Machine-learning estimates, not calculations

{"compound": "I4/mcm Mo5Si3(100) on Fm-3m PbSe(100)", "method": "surrogate r2SCAN+rVV10", "remark": "this method failed a lab check: work of separation", "work of separation [J/m²]": 2}
{"compound": "LaMg2(111)/ZnRh2O4(111) stack", "method": "surrogate r2SCAN+rVV10", "remark": "this method failed a lab check: work of separation", "work of separation [J/m²]": 3.9}
{"compound": "Mo3Ga(110)/Mo5Si3(110) stack", "method": "surrogate r2SCAN+rVV10", "work of separation [J/m²]": 5.1}
{"compound": "Pnma NiGe(101) on Pnnm Pd2B(010)", "method": "surrogate r2SCAN+rVV10", "work of separation [J/m²]": 2.9}
{"compound": "HfSiS(001)/LiTl(110) stack", "method": "surrogate r2SCAN+rVV10", "work of separation [J/m²]": 0.7}
{"compound": "Mo3Ga(100)/Nb5Si3(100) stack", "method": "surrogate r2SCAN+rVV10", "work of separation [J/m²]": 4.8}
{"compound": "Na(110)/LaMg(110) stack", "method": "surrogate r2SCAN+rVV10", "work of separation [J/m²]": 0.8}
{"compound": "NbP(101)/NiMnSb(110) stack", "method": "surrogate r2SCAN+rVV10", "work of separation [J/m²]": 2.8}
{"compound": "P6/mmm TiB2(10-11) on Pm-3m BaMoO3(100)", "method": "surrogate r2SCAN+rVV10", "work of separation [J/m²]": 2.9}
{"compound": "Nb3Pt(100)/Rb2PtC2(10-10) stack", "method": "surrogate r2SCAN+rVV10", "remark": "this method failed a lab check: work of separation", "work of separation [J/m²]": 1.6}
{"compound": "Sm2O2Se(01-11)/AlN(10-10) stack", "method": "surrogate r2SCAN+rVV10", "work of separation [J/m²]": 1.5}
{"compound": "Au2O3(010)/ScAlN2(100) [wurtzite (11-20)] stack", "method": "surrogate r2SCAN+rVV10", "work of separation [J/m²]": 3}
{"compound": "Sn(100) on TiAl-ended Ti3AlN(001) (antiperovskite structure)", "method": "surrogate r2SCAN+rVV10", "remark": "this method has passed no lab check, and failed one on pairs that react", "work of separation [J/m²]": 2.2}
{"compound": "Ta(100)/SnO2(110) stack", "method": "surrogate r2SCAN+rVV10", "remark": "this method failed a lab check: work of separation", "work of separation [J/m²]": 3.7}
{"compound": "P63/mcm Zr5Ge3(0001) on P-3m1 Co2AlSi2(0001)", "method": "surrogate r2SCAN+rVV10", "work of separation [J/m²]": 3.6}
{"compound": "Fddd TiGe2(001) on Fm-3m KCl(100)", "method": "surrogate r2SCAN+rVV10", "remark": "this method failed a lab check: work of separation", "work of separation [J/m²]": 0.4}